These calculated values have been blurred a little, so none is exact

approximate HSE06 gives Si replacing Ga complexed with an In vacancy (Si_Ga–V_In) in CuAu-type In0.5Ga0.5As (atomically ordered alloy) (remark: Si_Ga–v_In can rearrange into a lower defect; v_In can rearrange into a lower defect) an E_bind for (Si_Ga-V_In)⁰ formed from Si_Ga⁺ + V_In⁻ (energy cost of separating the pair) of 0.65 eV.
approximate HSE06 gives Sn on Si's site next to interstitial Li in α-quartz SiO2 (P3221) (remark: the host may rearrange around Sn_Si–Li_i(-1); the host may rearrange around Li_i(-1)) an E_bind for (Sn_Si-Li_i)⁻ formed from Sn_Si⁰ + Li_i⁻ (energy cost of separating the pair) of 3.64 eV.
approximate HSE06 predicts that a substitutional As atom complexed with a substitutional As atom (As_Ge–As_Ge) in germanium-I has a (+/0) charge transition level above the VBM of 0.49 eV.
approximate HSE06 predicts that As on Ga's site next to Sn on Ga's site in zinc-blende GaAs (F-43m) has a (+/0) charge transition level above the VBM of 1.12 eV.
approximate HSE06 predicts that Ti replacing Si complexed with a C vacancy (Ti_Si–V_C) in 4H-silicon carbide has an E_bind for (Ti_Si-V_C)⁰ formed from Ti_Si⁰ + V_C⁰ (energy cost of separating the pair) of 1.95 eV.
approximate HSE06 gives Cl replacing O complexed with Zr replacing Al (Cl_O–Zr_Al) in sapphire (alumina) an E_bind for (Cl_O-Zr_Al)²⁺ formed from Cl_O⁺ + Zr_Al⁺ (energy cost of separating the pair) of 0.37 eV.
approximate HSE06 predicts that O replacing N complexed with S replacing N (O_N–S_N) in wurtzite gallium nitride (P63mc) has an E_bind for (O_N-S_N)⁰ formed from O_N⁺ + S_N⁺ + 2 e⁻ (energy cost of separating the pair) of -0.08 eV.
approximate HSE06 predicts that a substitutional Au atom complexed with a substitutional N atom (Au_Si–N_Si) in diamond cubic silicon (Fd-3m) has an E_bind for (Au_Si-N_Si)⁺ formed from Au_Si⁰ + N_Si⁺ (energy cost of separating the pair) of 1.37 eV.